Machine-learning estimates, not calculations

Formula; Method; Interface separation energy [J/m^2]
Ti(0001) [P6₃/mmc] on a Ta₂Ni(110) [I4/mcm] substrate; ML-r2SCAN+rVV10; 5.51